Neural-network predictions for materials that may not exist

At the ML model of the study of a defect (r2SCAN, against HSE06's band edges) level, a Bi dopant on a Pt site in platinum difluoride (P4₂/mnm, tetragonal) (remark: further charges may be stable) shows a defect's formation energy in mid-gap, under the growth that favours it of 1.64 eV.

At the ML-r2SCAN level, Ag₂Au₃Cu₇ (C2/m, monoclinic) shows a plasma frequency of 7.30 eV.

At the ML-r2SCAN+rVV10 level, P2₁/m MoTe₂(001)/R3m GeTe(112̄0) (remark: this method failed a lab check) shows a work of separation of 0.31 J/m².

According to ML-r2SCAN, Be₂B₂O₅ (Cmc2₁, orthorhombic) has an energy of formation of -2.71 eV/atom.

According to ML-r2SCAN, Ca₈Ge₉As₃W₄ (P6̄m2, hexagonal) has a shear modulus of 45.9 GPa.

According to ML-r2SCAN, CdZn₄Te₅ (I4̄, tetragonal) has an electronic permittivity by r2SCAN of 7.75.

According to ML-r2SCAN+rVV10 with HSE06 band edges, a F dopant on a S site in zirconium trisulfide (P2₁/m, monoclinic) (remark: further charges may be stable) has a transition level above valence band (+1/0) of 1.88 eV.

At the ML-r2SCAN+rVV10 level, Im3̄m Li(100)/F4̄3m BeSe(110) (remark: this method failed a lab check) shows a work of separation of 0.79 J/m².